Formula & Space group & System & Theory & Remark & Valence band maximum below the vacuum level [eV] \\
\hline
(001)-oriented CaSi$_2$O$_5$ surface & C2/c & from the bulk band edges & ML-r²SCAN & - & 6.31 \\
(001)-oriented Ag$_3$In$_2$Ta$_3$O$_{12}$ surface & C2/c & from the bulk band edges & ML-HSE06 & - & 6.78 \\
(010)-oriented Mg$_2$AsPO$_7$ surface & Cm & from the bulk band edges & ML-r²SCAN & - & 7.19 \\
(010)-oriented double perovskite LuSr$_2$SbO$_6$ surface & P2$_1$/c & from the bulk band edges & ML-r²SCAN & - & 6.63 \\
AgPrS2 & R-3m & (0001) surface, from the bulk band edges & ML-r²SCAN+rVV10 & 4f levels left out & 5.12 \\
LiLuSe2 & R-3m & (01-18) surface, from the bulk band edges & ML-r²SCAN+rVV10 & - & 5.39 \\
SrCaMgP2 & P3m1 & (11-20) surface, from the bulk band edges & ML-r²SCAN+rVV10 & - & 3.93 \\
(10$\bar{1}$1)-oriented Nb$_2$In$_3$Br$_9$ surface & P6$_3$/mmc & from the bulk band edges & ML-r²SCAN+rVV10 & - & 5.04 \\
(20$\bar{3}$)-oriented Hf$_4$Er$_3$Pr$_3$Se$_{10}$S$_9$ surface & C2 & from the bulk band edges & ML-HSE06 & 4f levels left out & 5.97 \\
(100)-oriented cobalt tantalate surface & Pbcn & from the bulk band edges & ML-r²SCAN+U & - & 5.75 \\
(100)-oriented sodium tetrafluoroaluminate surface & Pnma & from the bulk band edges & ML-r²SCAN+rVV10 & - & 8.74 \\
(001)-oriented Ga$_6$Ta$_2$Ca$_7$Ra$_3$Si$_4$O$_{32}$ surface & C2/c & from the bulk band edges & ML-r²SCAN & - & 6.03 \\
(10$\bar{1}$1)-oriented Ba$_3$As$_2$S$_8$ surface & R$\bar{3}$m & from the bulk band edges & ML-r²SCAN & - & 4.84 \\
La4(P2Se6)3 & P-1 & (10-4) surface, from the bulk band edges & ML-HSE06 & - & 6.23 \\
(001)-oriented Cu$_3$Ba$_3$As$_2$S$_5$F$_5$ surface & P4/nmm & from the bulk band edges & ML-r²SCAN & - & 4.87 \\
(001)-oriented C$_{26}$H$_{26}$N$_2$O$_3$S surface & P1 & from the bulk band edges & ML-HSE06 & - & 5.61 \\